These calculated values have been blurred a little, so none is exact

wurtzite AlN (P63mc), O on N's site next to interstitial N by approximate HSE => E_bind (neutral defects, positive if bound) 4.15 eV
Si2N2O (No. 36), F_O–Al_Si center by approximate HSE => E_bind (Al_Si′ + F_O′ -> (Al_Si–F_O)′′, positive if bound) -0.45 eV
zinc-blende GaAs (F-43m), Be on Ga's site next to Se on As's site by approximate HSE => E_bind (neutral defects, positive if bound) 1.79 eV
β-Ga2O3 (No. 12), Ti_Ga–Li_Ga center by approximate HSE => E_bind (neutral defects, positive if bound) 2.96 eV
baddeleyite (ZrO2), O_i–O_i center by approximate HSE => E_bind (O_i^{×} + O_i^{••} -> (O_i–O_i)^{••}, positive if bound) 0.75 eV
α-Al2O3 (R-3c), C on Al's site next to C on Al's site by approximate HSE (remark: C_Al–C_Al(-6) may not be converged; the host may rearrange around C_Al(-3)) => E_bind (C_Al′′′ + C_Al′′′ -> (C_Al–C_Al)′′′′′′, positive if bound) 2.73 eV
hexagonal GaN, Ga_i–Ca_Ga center by approximate HSE => E_bind (Ca_Ga′ + Ga_i^{•••} -> (Ca_Ga–Ga_i)^{••}, positive if bound) 3.19 eV
fluorite-type CoSi2 (No. 225), diffusion of silicon-site phosphorus via silicon vacancies by approximate r²SCAN => migration barrier for 3D diffusion 2.38 eV
rutile SnO2 (No. 136), V_O–V_O center by approximate HSE (remark: at or just beyond a band edge in HSE06) => (+2/+1) double donor level above the valence band 2.97 eV
ZnSe (F-43m), P migration by the interstitial mechanism, zinc-blende, charge +1 by approximate HSE => migration barrier for 3D diffusion 0.69 eV
monoclinic HfO2 (P21/c), N on O's site next to interstitial Li by approximate HSE (remark: N_O–Li_i(+5) may not be converged) => (+5/+3) transition level below the conduction band 4.09 eV
ordered Hf0.5Zr0.5O2 (No. 7), V_O–Y_Zr center, an ordered alloy by approximate HSE => (0/-1) acceptor level above the valence band 3.91 eV
alpha-quartz GeO2 (No. 152), N_O–Hf_Ge center by approximate HSE => (0/-1) acceptor level above the valence band 3.06 eV
diamond cubic Si, Ga_Si–As_Si center by approximate HSE => E_bind (neutral defects, positive if bound) 1.72 eV
bcc W (No. 229), diffusion of tungsten-site gold via tungsten vacancies by approximate r²SCAN => migration barrier for 3D diffusion 1.61 eV
InGaZnO4 (P2/m), Al on Ga's site next to Si on Ga's site, an ordered alloy by approximate HSE => E_bind (Fermi energy at the conduction band edge, positive if bound) -0.3 eV
CaF2 (No. 225), H_i–V_Ca center by approximate HSE (remark: the host may rearrange around v_Ca–H_i(+1)) => (+1/0) donor level above the valence band 1.69 eV
bixbyite Sc2O3, V_Sc–Al_Sc center by approximate HSE (remark: the host may rearrange around Al_Sc–v_Sc(+2); the host may rearrange around Al_Sc–v_Sc(+1)) => (+2/+1) double donor level above the valence band 0.77 eV
zircon-type HfSiO4 (No. 141), silver diffusing interstitially, q=+1 by approximate r²SCAN => migration energy barrier along the [0 0 1] direction 0.32 eV
C (Fd-3m), Mg on C's site by approximate HSE => (+1/0) donor level above the valence band 1.77 eV
diamond-cubic Ge (No. 227), O_i–In_Ge center by approximate HSE => E_bind (Fermi energy at mid-gap, positive if bound) 0.09 eV
cubic BAs, V_B–C_As center by approximate HSE => E_bind (Fermi energy at the conduction band edge, positive if bound) -0.56 eV
bulk 2H-WS2 (No. 194), nickel diffusing interstitially, q=0 by approximate r²SCAN => migration barrier within the (0 0 1) plane 1.42 eV
low quartz (SiO2), S_O–F_O center by approximate HSE => E_bind (F_O′ + S_O^{×} -> (F_O–S_O)′, positive if bound) 0.7 eV